A fitted model's guesses for materials that may not exist

## InAlN (In content 31.25%)/AlGaN (Al content 37.5%) heterostructure on AlN(0001)
ML-HSE06 with spin–orbit coupling results
remark: this method failed a lab check
conduction band step from the first layer to the second layer: 0.79 eV

## SiGe(110)/MgB<sub>2</sub> interface
ML-r²SCAN with HSE06 band edges results
remark: this method failed a lab check
electron injection barrier: 0.71 eV